# Output of a DFT surrogate for possibly hypothetical materials (not calculations)

At the ML-r2SCAN+rVV10 with HSE06 band edges level, monoclinic Pt3Si (10-1)/orthorhombic PrScO3 (001) (remark: this method failed a lab check; 4f levels left out) shows an n-SBH of 3.20 eV. According to ML-r2SCAN+rVV10 with HSE06 band edges, tetragonal CuAu (001)/rhombohedral AlF3 (01-12) (remark: this method failed a lab check) has an n-SBH of 2.16 eV. At the ML-r2SCAN+rVV10 with HSE06 band edges level, Fm-3m ScS(100) on Ia-3 In2O3(110) (remark: this method failed a lab check) shows an n-SBH of -0.55 eV. According to ML-r2SCAN+rVV10 with HSE06 band edges, cubic Al (110)/orthorhombic ZrO2 (110) (remark: this method failed a lab check) has an n-SBH of 1.08 eV. At the ML-r2SCAN+rVV10 with HSE06 band edges level, Pm-3m LaSn3(110) on Fm-3m CaF2(110) (remark: this method failed a lab check) shows an n-SBH of 2.21 eV. According to ML-r2SCAN+rVV10 with HSE06 band edges, P-6m2 LiPd(10-11) on Cmcm Ta3N5(001) (remark: this method failed a lab check) has an n-SBH of 0.24 eV. According to ML-r2SCAN+rVV10 with HSE06 band edges, tetragonal Gd2BiO2 (001)/cubic C (111) (remark: this method failed a lab check; 4f levels left out) has an n-SBH of 4.22 eV. At the ML-r2SCAN+rVV10 with HSE06 band edges level, orthorhombic BaPd (111)/cubic MgS (100) (remark: this method failed a lab check) shows an n-SBH of 0.98 eV. According to ML-r2SCAN+rVV10 with HSE06 band edges, cubic Ag (111)/cubic ZnRh2O4 (100) (remark: this method failed a lab check) has an n-SBH of 1.62 eV. According to ML-r2SCAN+rVV10 with HSE06 band edges, tetragonal Pt3Ge (101)/rhombohedral RbTbS2 (10-14) (remark: this method failed a lab check; 4f levels left out) has an n-SBH of 1.29 eV. According to ML-r2SCAN+rVV10 with HSE06 band edges, Fd-3m LiZn(100) on P43212 ZnP2(001) (remark: this method failed a lab check) has an n-SBH of 0.76 eV. According to ML-r2SCAN+rVV10 with HSE06 band edges, cubic Al (111)/orthorhombic BiCuS2 (001) (remark: this method failed a lab check) has an n-SBH of 0.00 eV. At the ML-r2SCAN+rVV10 with HSE06 band edges level, Fm-3m Rh(111) on R-3c Ga2O3(0001) (remark: this method failed a lab check) shows an n-SBH of 1.65 eV. At the ML-r2SCAN+rVV10 with HSE06 band edges level, Pm-3m LaMg(110) on P42/mnm SnO2(101) (remark: this method failed a lab check) shows an n-SBH of -0.51 eV. At the ML-r2SCAN+rVV10 with HSE06 band edges level, hexagonal Hf (0001)/orthorhombic LaGaO3 (001), lattice match 2 (remark: this method failed a lab check) shows an n-SBH of 1.28 eV. According to ML-r2SCAN+rVV10 with HSE06 band edges, orthorhombic V2B3 (010)/cubic GaAs (110), lattice match 2 (remark: this method failed a lab check) has an n-SBH of 0.78 eV. According to ML-r2SCAN+rVV10 with HSE06 band edges, tetragonal MnPt (110)/tetragonal BaAu2O4 (110) (remark: this method failed a lab check) has an n-SBH of 1.19 eV. At the ML-r2SCAN+rVV10 with HSE06 band edges level, tetragonal Ni2B (101)/tetragonal InGaP2 (001) [zincblende (100)] (remark: this method failed a lab check) shows an n-SBH of 1.02 eV. According to ML-r2SCAN+rVV10 with HSE06 band edges, Fm-3m Al(111) on R-3c ZnCO3(10-14) (remark: this method failed a lab check) has an n-SBH of 1.93 eV. At the ML-r2SCAN+rVV10 with HSE06 band edges level, orthorhombic Cu3Al (001)/cubic Gd2O3 (110) (remark: this method failed a lab check; 4f levels left out) shows an n-SBH of 1.70 eV. According to ML-r2SCAN+rVV10 with HSE06 band edges, cubic ErMg (100)/orthorhombic Sb2Se3 (100) (remark: this method failed a lab check; 4f levels left out) has an n-SBH of 0.48 eV. According to ML-r2SCAN+rVV10 with HSE06 band edges, tetragonal HfSiS (001)/monoclinic Bi2Se3O10 (110) (remark: this method failed a lab check) has an n-SBH of 1.02 eV. According to ML-r2SCAN+rVV10 with HSE06 band edges, cubic Cu (100)/cubic Ge (100), lattice match 3 (remark: this method failed a lab check) has an n-SBH of 0.67 eV. At the ML-r2SCAN+rVV10 with HSE06 band edges level, tetragonal FePt (101)/trigonal PtS2 (0001) (remark: this method failed a lab check) shows an n-SBH of 0.54 eV.